Machine-learning estimates for possibly hypothetical materials (not first-principles results)

At the ML-DFT-r2SCAN level, Cs3Ac3Lu8O16 (P1) shows a bulk modulus B_0 of 77 GPa. At the ML-r2SCAN+rVV10 level, monolayer PbI2 in contact with Co(10-10) shows a rigid work of separation of 0.58 J/m2.